Estimates, from a fitted model

Columns: ML-estimated total thermal conductivity [W m⁻¹ K⁻¹]; ML-estimated highest zone-centre phonon frequency [cm^-1]
LiScTe2 is 1.60 294
Ba2Eu2Zr4GeO14 is 2.05 770
Ba1.92Ca0.08Ge is 0.56 160
Ga2O5Si is 6.5 1087
Pb2Te6Zn3 is 0.76 180
TbScS3 is 1.50 359
Cs2F5La is 1.04 372
Rh2Se3 is 3.99 276
Mg0.97Zn0.03O is 23.6 491
hexagonal Ca4.92Nd0.08P3O12F (P63/m) is 2.02 1127
Sb2Te2.78Se0.22 is 0.99 165
Ag3Se4V is 0.75 342
CoIr2O5 is 17.8 754
Er2Si1.2Ge0.8O7 is 2.91 1021
SbTe is 1.05 159
NO5RbTi is 1.51 1399
tetragonal BeSb2Si (I-42d) is 36.3 511
CeNaS2 is 2.04 269
Cs2RbFeF6 is 1.18 493
ErRbS3 is 1.47 416
CoSbTm is 2.38 231
AlIO is 4.02 885
PTbTm is 11.1 267
Rb3Bi2I6Br3 is 0.234 169